At the ML-r²SCAN+rVV10 level, amorphous Ge0.03As0.04Sb0.12Se0.81 (remark: a learned potential made the glass) shows a formation energy relative to the pure elements of 0.0 eV per atom.

According to ML-DFT-r2SCAN, a dilute Ba impurity in Cr (chromium metal) [Im-3m] has an enthalpy of solution from the pure element of 6.5 eV.

At the ML-DFT-r2SCAN level, Ge1 Sc1 Si1 Yb1 [Pnma] shows an estimated bandgap energy of 0.0 eV.

According to ML-r²SCAN+rVV10, Ag2GaBS4 [I-4] has an estimated bandgap energy of 2.2 eV.

At the ML-DFT-r2SCAN level, amorphous silicon scandium oxynitride (Sc/(Si+Sc) = 0.05, N/(N+O) = 0.22) (remark: a learned potential made the glass) shows an energy of formation (E_form) of -2.5 eV per atom.

At the ML-DFT-HSE06 level, Co vacancy in CoHg2GaS4 [I-4] (remark: further charges may be stable) shows a (0/1-) acceptor level above the valence band of 0.5 eV.

At the ML-r²SCAN+rVV10 level, a (111)-oriented Ni1 Pt2 Se4 surface [Fd-3m] shows a workfunction of 5.1 eV.

At the ML-DFT-r2SCAN level, Ge2 K1 Na1 Pt1 [Cmcm] shows a ΔEf of -0.3 eV per atom.

According to ML-DFT-r2SCAN, Ga2 Ni1 Sr1 [Cmcm] has a shear modulus μ of 34 GPa.

According to ML-r²SCAN+rVV10 with HSE06 band edges, a ScN(100)/GaAs(100) junction has a VBO (ScN − GaAs) of -0.8 eV.

According to ML-DFT-r2SCAN, a (101)-oriented O9 Te1 Ti1 U1 Zn1 surface [P-421m] has an IP of 7.4 eV.

At the ML-r²SCAN+rVV10 with HSE06 band edges level, a Nb3Te(100) contact on monoclinic HfZrO4(001) [ferroelectric hafnia (100)] (remark: this method failed a lab check) shows a Schottky barrier to the conduction band of 1.4 eV.